{"compound": "In0.3125Ga0.6875As0.3125Sb0.6875/In0.9375Ga0.0625As on AlSb(001)", "method": "ML-HSE06+SOC", "predicted E_g(In0.9375Ga0.0625As) [eV]": 0.19}
{"compound": "In0.9375Al0.0625As0.375P0.625/AlAsP (50% P) interface on a (001) GaAs substrate", "method": "ML-HSE06+SOC", "predicted E_g(AlAs0.5P0.5) [eV]": 1.9}
{"compound": "In0.0625Al0.9375As0.3125P0.6875/In0.5Ga0.5As0.1875P0.8125 interface on a (001) GaP substrate", "method": "ML-HSE06+SOC", "predicted E_g(In0.5Ga0.5As0.1875P0.8125) [eV]": 1.6}
{"compound": "InGaSb (12.5% In)/In0.25Al0.6875Ga0.0625As interface on a (001) GaAs substrate", "method": "ML-HSE06+SOC", "predicted E_g(In0.25Al0.6875Ga0.0625As) [eV]": 1.8}